At the ML-r²SCAN level, 4H-SiC(000-1) with an YPd3 overlayer shows an interface energy of 1.23 J/m².